Task: estimate the ML-r2SCAN result for the InAs (100)–MoP interface.
Answer: interfacial energy 1.37 J/m²

Task: estimate the ML-r²SCAN+rVV10 result for BiLa3Sb2 in No. 214.
Answer: predicted band gap 0.00 eV

Q: What does ML-r2SCAN give for PtY3 in No. 62?
A: The plasma energy ħω_p is 1.73 eV.

Q: What does ML-r2SCAN give for amorphous silicon lanthanum scandium oxynitride (Si0.37La0.37Sc0.26O0.896N0.526) (remark: a learned potential made the glass)?
A: The predicted band gap (tail states included) is 2.96 eV.

Task: estimate the ML-r²SCAN with HSE06's shift result for a-HfSiTiOx (Hf:Si:Ti = 48:38:14) (remark: a learned potential made the glass; this method failed a lab check).
Answer: predicted Eg (Tauc) 4.44 eV

Q: What does ML-r²SCAN+rVV10 with HSE06 band edges give for an Al3Sc (111) coating on TiO2 (101) (rutile structure)?
A: The electron barrier height is 0.33 eV.

Task: estimate the ML-r2SCAN result for Co7Zn2Mn3N7 in No. 99.
Answer: modulus of rigidity 87 GPa

Q: What does ML-r²SCAN+rVV10 give for 1L α-In2Se3 (octahedral In down) on a PtTe electrode?
A: The unrelaxed work of separation W_sep is 0.36 J/m².

Task: estimate the ML-r²SCAN+rVV10 result for monolayer phosphorene on Os(0001).
Answer: unrelaxed work of separation W_sep 3.72 J/m²

Task: estimate the ML-r2SCAN result for AlC2P in No. 26.
Answer: average linear thermal expansion coefficient at 300 K 2.8 ppm/°C

Q: What does ML-r²SCAN+rVV10 give for a-Si0.56B0.33Ge0.11O1.84 (remark: a learned potential made the glass)?
A: The formation energy per atom is -2.69 eV/atom.

Task: estimate the ML-r2SCAN result for the (21-30) surface of YZnCH in No. 186.
Answer: ionization energy 3.68 eV

Task: estimate the ML-HSE06 result for Ta2In2O5 in No. 6.
Answer: predicted band gap 0.00 eV

Q: What does ML-r²SCAN with HSE06 band edges give for the AlGaN2 (000-1)–MnSi interface (remark: this method failed a lab check)?
A: The electron barrier height is 0.92 eV.

Q: What does ML-r²SCAN+rVV10 with HSE06 band edges give for U on Pa's site in K2PaUS6 in I-4m2 (in the growth that favours it most) (remark: further charges may be stable)?
A: The formation energy with the Fermi level at midgap is 0.13 eV.

Task: estimate the ML-r²SCAN+rVV10 result for the (10-10) surface of Zn6Sc5N9 in P-3m1.
Answer: surface energy σ 1.71 J/m²

Task: estimate the ML-r²SCAN+rVV10 result for the (010) surface of LiAgSiS3 in Cc (from the bulk band edges).
Answer: ionization energy 6.06 eV

Task: estimate the ML-RPBE result for the (130) surface of InAu3Pd in No. 63.
Answer: RPBE adsorption energy of S -0.33 eV

Q: What does ML-r2SCAN give for the (001) surface of Ca2GeS4 in No. 62?
A: The ionization energy is 5.69 eV.

Task: estimate the ML-HSE06 with spin–orbit coupling result for the junction between Al0.375Ga0.625As0.8125P0.1875 and Si0.375Ge0.625, strained to Al0.25Ga0.75P (001) (remark: this method failed a lab check).
Answer: VBO (first layer relative to the second layer) -0.56 eV

Q: What does ML-r²SCAN+rVV10 with HSE06 band edges give for a Pd (111) coating on BP (110) (zinc blende structure)?
A: The electron barrier height is 1.44 eV.

Task: estimate the ML-r2SCAN result for Pt7MgAs2P2 in No. 139.
Answer: E_f -0.56 eV/atom

Q: What does ML-HSE06 give for Li2CeBr2Cl4 in C2/m?
A: The predicted band gap is 2.69 eV.

Q: What does ML-r²SCAN+rVV10 give for carbon tetraiodide in No. 14?
A: The E_f is 0.16 eV/atom.

Task: estimate the ML-r²SCAN+rVV10 result for K3Rb8Ni3H14 in C2.
Answer: average electron effective mass 2.26 mₑ

Q: What does ML-RPBE give for the (102) surface of Zr2MnSn3GePt7 in No. 81?
A: The CO adsorption energy using the revised PBE functional of Hammer, Hansen and Nørskov is -1.03 eV.

Q: What does ML-r2SCAN give for the (103) surface of BiSm2O2 in No. 139?
A: The work function Φ is 3.50 eV.

Q: What does ML-r²SCAN+rVV10 give for amorphous silicon boron oxynitride (Si0.64B0.36O1.61N0.14) (remark: a learned potential made the glass)?
A: The dens. is 2.11 g/cm3.

Q: What does ML-r2SCAN give for Bi3U2Mg2YO14 in No. 1 (remark: without LO-TO splitting)?
A: The highest phonon wavenumber at q = 0 (without LO–TO splitting) is 752 cm^-1.

Task: estimate the ML-r²SCAN+rVV10 result for 1L MoSi2N4 on a Sb (01-12) electrode.
Answer: unrelaxed work of separation W_sep 0.31 J/m²

Q: What does ML-r2SCAN give for BaSr6Zn3Ga2Ir5 in P3m1?
A: The plasma energy ħω_p is 2.50 eV.

Q: What does ML-r²SCAN+rVV10 with HSE06 band edges give for 1L MoSi2N4 on a TaC (100) electrode (remark: this method failed a lab check)?
A: The electron barrier height is 0.01 eV.